These calculated values have been blurred a little, so none is exact

approximate HSE06 predicts that the F_O-La_Al pair in alpha-Al2O3 in R-3c has a complex binding energy for total charge +2 of 0.28 eV.
approximate HSE06 gives a vacant N site next to a H interstitial in beta-Si3N4 in P63/m a stabilization energy of the pair in v_N(+1) + H_i(+1) → v_N–H_i(+2) of 0.25 eV.
approximate HSE06 gives Ge on the Si site paired with P replacing a Si atom in alpha-quartz SiO2 a binding energy (attraction positive) for Ge_Si(0) + P_Si(+1) → Ge_Si–P_Si(+1) of -0.12 eV.
approximate HSE06 gives Ca on Ga's site next to In on Ga's site in monoclinic Ga2O3 a complex binding energy with E_F at the host's own trapped hole's level of -0.22 eV.
approximate HSE06 gives the B vacancy and C at a site normally held by N side by side in bulk hexagonal BN (remark: C_N–v_B(-3) may not be converged; C_N–v_B can rearrange into a lower defect; v_B can rearrange into a lower defect) a binding energy of the -3 complex of -0.92 eV.
approximate HSE06 gives a complex of the La_Zr substitutional defect and Sc at a site normally held by Hf at nearest-neighbour separation in HfZrO4 in Pc (an ordered alloy) a charge-neutral pair binding energy of 1.15 eV.
approximate HSE06 predicts that Al on Sc's site next to interstitial H in C-type Sc2O3 has a binding energy (Fermi level at mid-gap) of 0.44 eV.
approximate HSE06 predicts that the nearest-neighbour pair of substitutional F on the N site and the S-on-N substitution in wurtzite GaN has a binding energy (attraction positive) for F_N(+2) + S_N(+1) → F_N–S_N(+3) of -1.11 eV.
approximate HSE06 predicts that the Ba_Hf-C_O pair in monoclinic HfO2 has a binding energy of the complex formed via Ba_Hf(-2) + C_O(-2) → Ba_Hf–C_O(-4) of -1.34 eV.
approximate HSE06 predicts that Ge on Y's site next to N on O's site in cubic Y2O3 in Ia-3 has a stabilization energy of the pair in Ge_Y(+1) + N_O(-1) → Ge_Y–N_O(0) of 1.37 eV.
approximate HSE06 predicts that a vacancy of O next to a vacancy of O in rock-salt MgO has a binding energy of the pair in charge state +2 of -0.39 eV.
approximate HSE06 predicts that C on O's site next to a vacancy of O in monoclinic ZrO2 has an association energy for C_O(-2) + v_O(0) → C_O–v_O(-2) of 0.93 eV.